Estimates, from a fitted model

ML-estimated forbidden gap [eV]:
Ba0.96Pt0.04Se3, 1.53
Na₂RuTe₀.₆O₂.₄, 0.70
Cs₂NaCoI₆, 1.83
Ba₀.₉Ca₀.₁O, 4.18
Te₇FeSb₄, 0.32
FeZn₃S₄, 2.54
Hf₀.₇Ti₁.₃O₄, 3.40
RbVAg₂S₄, 1.59
BiMn2S4, 1.17
KTmS₀.₇₅Se₁.₂₅, 3.37
CsNdSiSe₄ (space group P2₁2₁2₁), 2.74
GeRbEuS₄, 1.74
Gd₀.₇Tb₀.₃N, 1.26
AlAgSi₃Se₈, 2.76
AsTeI, 1.28
K₂CdSe₂S₆, 2.30
Li₈IrS₀.₆O₅.₄, 2.02
Zn0.8Hg0.2MoO4 (space group C2/c), 3.46
KSi₂Sn₂BiS₁₀, 2.05
In2HgTe1.6O2.4, 1.10
Mg0.24Mn2.76Si2Te6, 1.14
La₂MgSn₀.₉₅Ge₀.₀₅O₆, 4.72
Al(NbO3)3, 3.59
Sm₃In(SO)₃, 2.44
Ba₂BiAsSe₅, 1.20
K₂AgBi₀.₀₅Sb₀.₉₅Br₆, 2.20
Nd₂Cr₂Ho₂SnO₁₁, 2.76
VGeIr (space group F4̄3m), 0.92
EuZr0.92Ti0.08S3, 1.03
K₂SbF₇, 6.28
YbScO₃, 4.30
Ge₀.₃Sn₀.₇O₂, 3.87